Properties predicted by machine learning for materials that may not exist (not calculations)

ML-r²SCAN run on MgCPtB (space group Amm2) finished: width of the hyperbolic region = 1.05 eV
ML-r²SCAN run on La₃O₂As₄ (space group C2/m, No. 12) finished: width of the hyperbolic region = 0.62 eV
ML-r²SCAN run on Cu₇S₅ (space group C2/m, No. 12) finished: width of the hyperbolic region = 0.13 eV
ML-r2SCAN+rVV10 run on CaLa2SnN (space group P4/mmm) finished: width of the hyperbolic region = 0.00 eV